La10Zr4Mn2AlS6 (P-6c2)
functional: ML-r²SCAN+rVV10
predicted band gap Eg: 0.00 eV

SrEr3Ir7Si7 (P4/nmm)
functional: ML-r²SCAN
remark: 4f levels left out
predicted band gap Eg: 0.00 eV

Y5GeS4 (I4/m)
functional: ML-r²SCAN+rVV10
predicted band gap Eg: 0.00 eV

CoNi2Zn (I4/mmm)
functional: ML-r²SCAN
predicted band gap Eg: 0.00 eV

Rb4MnAs2S8 (P-1)
functional: ML-r²SCAN+rVV10
predicted band gap Eg: 1.72 eV

Ir3O7 (P42/mnm)
functional: ML-r²SCAN
predicted band gap Eg: 0.00 eV

W2Te3 (R-3)
functional: ML-r²SCAN+rVV10
predicted band gap Eg: 0.00 eV

Ge17H16Bi2O4S (P-1)
functional: ML-r²SCAN+rVV10
predicted band gap Eg: 1.26 eV

Ba4CdO5 (I4/m)
functional: ML-r²SCAN
predicted band gap Eg: 2.16 eV

MnMo3Fe8 (P3m1)
functional: ML-r²SCAN
predicted band gap Eg: 0.00 eV

LiMg3Ta3Mn17N18 (P-4m2)
functional: ML-r²SCAN
predicted band gap Eg: 0.00 eV

Li5Ba6Cu5CdGe4Si2S24 (P1)
functional: ML-r²SCAN
predicted band gap Eg: 2.04 eV

Sc2ZnAl (Fm-3m)
functional: ML-r²SCAN
predicted band gap Eg: 0.00 eV

SrHfTeO6 (P312)
functional: ML-r²SCAN
predicted band gap Eg: 3.59 eV

Ba2RuTaO6 (I41/amd)
functional: ML-r²SCAN
predicted band gap Eg: 0.00 eV

Ag3SbSe3 (Cmce)
functional: ML-r²SCAN+rVV10
predicted band gap Eg: 0.82 eV